Rough figures, taken from calculations and perturbed at random

Compound, Symmetry, System, Method, Remark, Result
corundum (Al2O3), -, oxygen-germanium pair (O_i–Ge_Al), approximate HSE06, some electrons of Ge_Al(-3) may be the host's own, binding energy (positive if they attract) (Fermi level at the conduction band's bottom) -0.34 eV
diamond cubic Si, No. 227, oxygen-tellurium pair (O_i–Te_Si), approximate HSE06, -, binding energy (positive if they attract) (Te_Si(0) + O_i(0) → Te_Si–O_i(0)) -0.09 eV
m-HfO2, -, oxygen-silicon pair (O_i–Si_Hf), approximate HSE06, -, binding energy (positive if they attract) (Si_Hf(0) + O_i(-2) → Si_Hf–O_i(-2)) 0.83 eV
m-ZrO2, -, nitrogen-fluorine pair (NO–FO), approximate HSE06, -, binding energy (positive if they attract) (Fermi level at the conduction band's bottom) 0.35 eV
BN, F-43m, C on B's site next to interstitial H, approximate HSE06, -, binding energy (positive if they attract) (C_B(+1) + H_i(0) → C_B–H_i(+1)) 1.9 eV
zinc-blende GaP, -, tellurium-nitrogen pair (TeP–NP), approximate HSE06, the host may rearrange around N_P–Te_P(-1), binding energy (positive if they attract) (N_P(0) + Te_P(+1) + 2 e⁻ → N_P–Te_P(-1)) 0.6 eV
4H-SiC, No. 186, vacancy-sulfur pair (VSi–SC), approximate HSE06, S_C–v_Si can rearrange into a lower defect; v_Si can rearrange into a lower defect, binding energy (positive if they attract) (S_C(+2) + v_Si(-2) → S_C–v_Si(0)) 4.58 eV
α-GaN, -, lithium-calcium pair (LiGa–CaGa), approximate HSE06, -, binding energy (positive if they attract) (Ca_Ga(-1) + Li_Ga(-1) → Ca_Ga–Li_Ga(-2)) 0.07 eV
alpha-quartz SiO2, No. 154, zirconium-sulfur pair (ZrSi–SO), approximate HSE06, S_O–Zr_Si(+3) may not be converged; S_O(+2) may not be converged; the host may rearrange around S_O(+2), binding energy (positive if they attract) (Fermi level at the valence band's top) 2.28 eV
HfZrO4, Pc, "interstitial O next to interstitial O, an ordered alloy", approximate HSE06, O_i–O_i(-4) may not be converged, binding energy (positive if they attract) (Fermi level at the conduction band's bottom) 0.75 eV
zinc-blende GaAs, No. 216, zinc-silicon pair (ZnGa–SiAs), approximate HSE06, -, binding energy (positive if they attract) (between neutral defects) 0.32 eV
zinc-blende ZnSe, No. 216, nitrogen-nitrogen pair (NSe–NSe), approximate HSE06, -, binding energy (positive if they attract) (Fermi level at the valence band's top) 3.65 eV